# Properties predicted by machine learning for real and hypothetical materials

With ML-r²SCAN+rVV10, we obtain for Cr2W (I4/mmm) a G of 135 GPa.
Calculations on Na₄Ca₃Si₂N₆ (C2/c) with ML-r²SCAN+rVV10 yield a G of 46.4 GPa.